Throughout this document, values are a machine-learned model's estimates of what the named functional would produce, not calculations or measurements. Some random noise has been added.

The surrogate HSE06 functional places the pair binding energy for a complex of Mn at a site normally held by Ge and the Ru interstitial at nearest-neighbour separation in rutile GeO2 (remark: all defects neutral) at 3.9 eV.
Estimated impurity-modified work of separation for delafossite-type PtCoO2(01-12) covered first with S at an areal density of 11.6 nm^-2 and then with Pt(111) (remark: this method has passed no lab check, and failed one on pairs that react) (surrogate r2SCAN+rVV10): 1.2 J/m2.
Based on surrogate HSE06, the total binding energy (fully separated minus clustered, neutral charge states throughout) for a dopant-vacancy complex of composition In3PV in silicon is estimated at 6.6 eV.
What does surrogate HSE06 give for the defect-defect binding energy of Si3N4 containing a single H interstitial and a single Nb atom replacing Si as nearest neighbours (remark: all defects neutral)? 1.02 eV.
In surrogate HSE06, the defect binding energy (pair and separate parts all uncharged, positive means bound) associated with a pair of adjacent defects in CdTe comprising one Co atom in an interstitial position and an extra Pt atom between lattice sites is 1.4 eV.
The surrogate HSE06 number for the neutral-pair binding energy of substitutional Sb on the Si site and an interstitial Pd atom side by side in silicon is about 0.6 eV.
Estimated defect-pair binding energy for a defect pair in zinc-blende ZnTe with a single Ni interstitial next to an interstitial N atom (remark: all defects neutral) (surrogate HSE06): 2.25 eV.
The surrogate HSE06 number for the total binding energy (energy released on assembling the neutral cluster from isolated neutral defects) of a cluster of one In and three Be substituted next to a vacancy in Si is 5.76 eV.
In the case of the Fe_i defect at the interface of Si(111) with an overlayer of Pt2Sn3 (relaxed from COD 1522860) (remark: an idealized interface), the segregation energy per dopant atom from surrogate r2SCAN is -1.3 eV.
We report the surrogate HSE06 pairwise binding energy for the nearest-neighbour configuration of As substituting for Si and the Sc_i defect in silicon (remark: all defects neutral) as 0.6 eV.
The surrogate r2SCAN result for the segregation energy (minimum dopant energy over interface sites minus its energy within the semiconductor) of a single N interstitial sitting between the Ru film and the Ge(111) surface (remark: an idealized interface) is about -2.1 eV.
With surrogate HSE06, the defect-defect binding energy for the Al_i defect and the Ru_N substitutional defect in adjacent positions in the Si2N2O (Cmc21) lattice (remark: all defects neutral) is 3.77 eV.
Going by surrogate r2SCAN, the bulk-to-interface segregation energy for Ca5Si3 on Ge(111) with S at an interstitial site at the interface (remark: an idealized interface) should be -4.2 eV.
For a system consisting of the defect in germanium made by adding an interstitial Nb atom to the dopant-decorated vacancy C2V, the surrogate HSE06 capture energy (drop in energy on adding one neutral interstitial to the neutral cluster) is 5.15 eV.
Surrogate HSE06 predicts the binding energy (drop in energy from two distant neutral defects to one neutral pair) for Ta on the Si sublattice directly beside an extra F atom between lattice sites in Si (Fd-3m) to be 2.4 eV.
